Estimates, from a fitted model

Table. ML-estimated lattice constant c [nm].
Lu3GaFeS7 (P63) is 0.646
hexagonal Li3.38Si2.62 (P63/mmc) is 1.399
tetragonal B2 Nb1 Ni2 Pr1 (I4/mmm) is 0.703
hexagonal Ca1 Si1 Zn1 (P63mc) is 0.788
tetragonal As1 I1 O3 Se1 (P4/nmm) is 0.842
hexagonal Al9 Eu1 Ga2 (P6/mmm) is 0.867
LaO0.69F0.31BiSSe (P4/nmm) is 1.568
TaB4 (P4/mbm) is 0.571
Yb0.08Dy0.92Ni2Ge2 (I4/mmm) is 0.985
hexagonal K3 O13 Se2 V3 (P-62c) is 0.913
hexagonal HfAu0.83Al1.17 (P63/mmc) is 0.722
hexagonal Au3 Ga1 Mo2 (P63/mmc) is 0.886
tetragonal Ag1 Ga2 Li1 S4 (I-42d) is 1.060
hexagonal Tl0.7Pt0.3 (P63/mmc) is 0.727
hexagonal La1 Pd1 Sn1 (P-62m) is 0.4513
NiH6Cu3O6F2 (P-3m1) is 0.609
tetragonal Fe2 Sb1 Y2 (P4/mbm) is 0.543
trigonal In2 Pd1 Rb2 (P-3m1) is 0.880
CuNbSi (P63/mmc) is 0.512
rhombohedral Fe6 O12 Re1 (R-3) is 1.097
hexagonal Al1 Dy3 Fe1 S7 (P63) is 0.602
tetragonal Mg2 Pt4 Sm1 (I4/mmm) is 0.815
tetragonal Ba1 O2 Rb2 (I4/mmm) is 1.191
tetragonal C1 Fe1 Y1 (P4/nmm) is 0.684